Surrogate-model predictions

surrogate r2SCAN+rVV10 gives P-3m1 Ti2O(0001) on Pm-3m Ti3AlN(111) a work of separation of 5.21 J/m².
surrogate r2SCAN+rVV10 predicts that tetragonal BaTiO3(100) covered by hexagonal MoP(10-11) (remark: this method failed a lab check: work of separation) has a work of separation of 1.87 J/m².
surrogate r2SCAN+rVV10 predicts that P63/mmc Zr2InN(0001) on P63/mmc Sr(10-11) has a work of separation of 1.78 J/m².
surrogate r2SCAN+rVV10 predicts that cubic La2Hf2O7(110) covered by fcc Cu(110) (remark: this method failed a lab check: work of separation) has a work of separation of 0.89 J/m².
surrogate r2SCAN+rVV10 predicts that TiO2(101) [I41/amd] covered by rhombohedral MgB9N(10-11) has a work of separation of 2.32 J/m².
surrogate r2SCAN+rVV10 predicts that cubic AlP(110) covered by tetragonal Nb3B2(100) (remark: this method failed a lab check: work of separation) has a work of separation of 2.67 J/m².
surrogate r2SCAN+rVV10 gives Pbam Ru5Si3(100) on Pnma YCuS2(100) (remark: this method failed a lab check: work of separation) a work of separation of 1.83 J/m².
surrogate r2SCAN+rVV10 gives tetragonal Bi2O2Te(103) covered by rhombohedral CsICl2(12-32) a work of separation of 0.34 J/m².
surrogate r2SCAN+rVV10 gives P-3m1 Ta2C(01-11) on I4/m CsAgO(110) (remark: this method failed a lab check: work of separation) a work of separation of 1.1 J/m².
surrogate r2SCAN+rVV10 predicts that tetragonal Cu2ZnSiTe4(110) covered by rhombohedral GeTe(11-20) has a work of separation of 0.63 J/m².
surrogate r2SCAN+rVV10 gives tetragonal Cu2HgGeS4(110) covered by NaCl-type InTe(110) (remark: this method failed a lab check: work of separation) a work of separation of 0.65 J/m².
surrogate r2SCAN+rVV10 gives tetragonal Ta5Si3(110) covered by CsCl-type YbPd(110) a work of separation of 2.96 J/m².
surrogate r2SCAN+rVV10 predicts that orthorhombic Al4CO4(010) covered by zircon-type HfSiO4(110) has a work of separation of 1.39 J/m².
surrogate r2SCAN+rVV10 gives rhombohedral YOF(0001) covered by double perovskite Ca3WO6(10-1) a work of separation of 1.11 J/m².
surrogate r2SCAN+rVV10 gives Nb(110) in contact with calcite-type MgCO3(10−14) (remark: this method failed a lab check: a work of adhesion's change between two substrates) a work of separation of 0.75 J/m².
surrogate r2SCAN+rVV10 gives Ba(110) on ScB2(10−11) (aluminium diboride structure) (remark: this method has passed no lab check, and failed one on pairs that react) a work of separation of 1.55 J/m².
surrogate r2SCAN+rVV10 gives γ-Ni(100) covered by trigonal Ag2F(01-11) a work of separation of 2.25 J/m².
surrogate r2SCAN+rVV10 predicts that rhombohedral TlBiTe2(10-14) covered by cubic Ba3SnO(110) (remark: this method failed a lab check: work of separation) has a work of separation of 1.02 J/m².
surrogate r2SCAN+rVV10 predicts that cubic YP(100) covered by cubic NiMnSb(110) has a work of separation of 1.39 J/m².
surrogate r2SCAN+rVV10 predicts that Fm-3m Ni(100) on P-62m Pd2Si(11-21) has a work of separation of 4.04 J/m².
surrogate r2SCAN+rVV10 gives I-42d CuInS2(110) on P4/nmm BiOI(001) a work of separation of 0.22 J/m².
surrogate r2SCAN+rVV10 predicts that γ-Ni(110) covered by rhombohedral perovskite LaCuO3(10-14) has a work of separation of 3.09 J/m².
surrogate r2SCAN+rVV10 predicts that cubic PbS(111) covered by rhombohedral CuGaO2(01-12) has a work of separation of 0.4 J/m².
surrogate r2SCAN+rVV10 gives tetragonal CuInSe2(101) covered by hexagonal Zr(10-11) (remark: this method failed a lab check: work of separation) a work of separation of 2.83 J/m².
surrogate r2SCAN+rVV10 gives B1 NaH(100) covered by rhombohedral Ga2O3(10-11) a work of separation of 0.99 J/m².
surrogate r2SCAN+rVV10 gives Fm-3m ZrO2(111) on Pnma CuSbS2(001) a work of separation of 0.72 J/m².
surrogate r2SCAN+rVV10 gives tetragonal Pt3Ge(211) covered by hexagonal Zr(10-10) a work of separation of 5.02 J/m².
surrogate r2SCAN+rVV10 gives tetragonal La2O2Te(103) covered by tetragonal WSi2(110) (remark: this method failed a lab check: work of separation) a work of separation of 1.4 J/m².
surrogate r2SCAN+rVV10 gives I41/a BaWO4(001) on P4/nmm TmOI(001) a work of separation of 0.32 J/m².
surrogate r2SCAN+rVV10 gives tetragonal Sn(100) covered by tetragonal TiAl(101) a work of separation of 2.2 J/m².
surrogate r2SCAN+rVV10 gives CsCl-type HoRh(100) covered by CuAu-I-type MnPt(110) a work of separation of 3.9 J/m².
surrogate r2SCAN+rVV10 predicts that tetragonal Sr3Ti2O7(001) covered by orthorhombic CuTe(001) (remark: this method failed a lab check: work of separation) has a work of separation of 0.33 J/m².